# Estimates from a network trained on simulations for known or invented materials

1. amorphous Zr86Sc14 oxynitride with 38% N: ML-r²SCAN+rVV10 (remark: a learned potential made the glass) density 5.37 g/cm³
2. Cd5Be5Te8S2 in Cc, No. 9, temperature: 300: ML-DFT (r2SCAN) mean lattice thermal conductivity with one isotope of each element at 300 K by the Boltzmann equation in r2SCAN 4.0 W/(m K)
3. MoLa3C3 in Cmcm, No. 63: ML-DFT (PBEsol) formation energy -0.20 eV per atom
4. amorphous In0.42Hf0.31Sn0.27O1.79: ML-r²SCAN+rVV10 (remark: a learned potential made the glass) Young's modulus 123 GPa
5. Ag2LaSc3 in Pmc2_1, No. 26: ML-DFT (r2SCAN) predicted band gap 0.00 eV
6. SZO (310) in I4/mcm, No. 140: ML-DFT (r2SCAN) surface energy 1.35 J/m²
7. ZnSc2Ga2O7 in P63mc: ML-DFT (r2SCAN) formation energy -2.74 eV per atom
8. ScNiSb(110)/SiS2(010) heterojunction: ML-r²SCAN+rVV10 with HSE06 band edges valence offset (film less substrate) 2.85 eV